Surrogate-model predictions for real and hypothetical materials (not simulated directly).

ML-r²SCAN with hybrid band edges run on amorphous Nb0.7Mg0.3O2.05/Si insulator-semiconductor interface (remark: a learned potential made the glass; this method failed a lab check) finished: electron barrier = 0.43 eV
ML-r²SCAN with hybrid band edges run on amorphous Ca0.9In0.1O1.05 on GaN (remark: a learned potential made the glass; this method failed a lab check) finished: electron barrier = 0.55 eV
ML-r²SCAN with hybrid band edges run on amorphous Hf0.2Ti0.8O2/GaSb insulator-semiconductor interface (remark: a learned potential made the glass; this method failed a lab check) finished: electron barrier = 0.92 eV
ML-r²SCAN with hybrid band edges run on amorphous MgP0.18O0.73/single-layer WSe2 insulator-semiconductor interface (remark: a learned potential made the glass; this method failed a lab check) finished: electron barrier = 1.88 eV
ML-r²SCAN with hybrid band edges run on amorphous Ca0.7Si0.3O1.11N0.12/4H-SiC insulator-semiconductor interface (remark: a learned potential made the glass; this method failed a lab check) finished: electron barrier = 0.39 eV
ML-r²SCAN with hybrid band edges run on amorphous AlTaO4/Si insulator-semiconductor interface (remark: a learned potential made the glass; this method failed a lab check) finished: electron barrier = 0.90 eV
ML-r²SCAN with hybrid band edges run on amorphous Al0.7Nb0.3O1.8/GaN insulator-semiconductor interface (remark: a learned potential made the glass; this method failed a lab check) finished: electron barrier = 1.68 eV
ML-r²SCAN with hybrid band edges run on amorphous Pr0.8Sm0.2O1.5/GaN insulator-semiconductor interface (remark: a learned potential made the glass; this method failed a lab check; 4f levels left out) finished: electron barrier = 1.37 eV
ML-r²SCAN with hybrid band edges run on amorphous Hf2Nd2O7/4H-SiC insulator-semiconductor interface (remark: a learned potential made the glass; this method failed a lab check; 4f levels left out) finished: electron barrier = 0.43 eV
ML-r²SCAN with hybrid band edges run on amorphous Nb0.7Hf0.3O2.35/InP insulator-semiconductor interface (remark: a learned potential made the glass; this method failed a lab check) finished: electron barrier = 1.48 eV
ML-r²SCAN with hybrid band edges run on amorphous Ga0.7Ti0.3O1.65/4H-SiC insulator-semiconductor interface (remark: a learned potential made the glass; this method failed a lab check) finished: electron barrier = -0.07 eV
ML-r²SCAN with hybrid band edges run on amorphous Be0.9Si0.1O1.1/single-layer WS2 insulator-semiconductor interface (remark: a learned potential made the glass; this method failed a lab check) finished: electron barrier = 3.30 eV
ML-r²SCAN with hybrid band edges run on amorphous Nb0.7Ba0.3O2.05 on monolayer WSe2 (remark: a learned potential made the glass; this method failed a lab check) finished: electron barrier = 0.83 eV
ML-r²SCAN with hybrid band edges run on amorphous B0.6Lu0.4O1.5 on 4H-SiC (remark: a learned potential made the glass; this method failed a lab check) finished: electron barrier = 1.70 eV
ML-r²SCAN with hybrid band edges run on amorphous Si0.8Zn0.2Se1.8/4H-SiC insulator-semiconductor interface (remark: a learned potential made the glass; this method failed a lab check) finished: electron barrier = 1.08 eV
ML-r²SCAN with hybrid band edges run on amorphous P0.7Mg0.3O2.05 on GaN (remark: a learned potential made the glass; this method failed a lab check) finished: electron barrier = 4.45 eV